Surrogate-model predictions

perovskite LaLuO3(100) with a cubic Na2Se(110) overlayer by ML-estimated r2SCAN+rVV10 => interface separation energy 0.82 J/m²
tetragonal K2MgH4(001) with a trigonal CaMg2Sb2(0001) overlayer by ML-estimated r2SCAN+rVV10 => interface separation energy 0.56 J/m²
tetragonal LaOF(001) with an orthorhombic CsPbBr3(010) overlayer by ML-estimated r2SCAN+rVV10 => interface separation energy 0.72 J/m²
Ga(010)/SnO2(100) interface by ML-estimated r2SCAN+rVV10 (remark: this method failed a lab check: a work of adhesion's change between two substrates) => work of interfacial separation per unit area 1.69 J/m²